Machine-learning estimates for real and hypothetical materials (not simulated directly).

ML-DFT-r2SCAN run on La2BeMg(110) slab [#225] finished: r2SCAN-calculated oxygen adsorption energy ΔE_O = -3.04 eV
ML-DFT-r2SCAN run on Sr2W5O9(001) slab [#123] finished: r2SCAN-calculated hydrogen adsorption energy ΔE_H = -0.60 eV
ML-DFT-r2SCAN run on Cr3Pd2N2 [P63/mmc], (0001) surface finished: r2SCAN-calculated fluorine adsorption energy ΔE_F = 0.33 eV
an ML model of the study of adsorption in HSE06+D4 (starting from r2SCAN's structures) run on Y2HfZr2Au4(100) slab [#2] finished: adsorption energy of hydrogen from HSE06 with the D4 dispersion correction = -1.00 eV
ML-DFT-r2SCAN run on LaLu3S6 [P21/m], (011) surface finished: NH3 adsorption energy using the regularized-restored SCAN (r²SCAN) functional = -1.29 eV
ML-RPBE run on ZrVGeC(10-10) slab [#164] finished: RPBE Ead(COOH) = -0.99 eV
ML-DFT-r2SCAN run on Gd2Ni2Ca [Cmmm], (010) surface finished: NH3 adsorption energy using the regularized-restored SCAN (r²SCAN) functional = -0.70 eV
ML-RPBE run on Pd12Au6In(01-12) slab [#148] finished: DFT (RPBE) adsorption energy for H* = -0.39 eV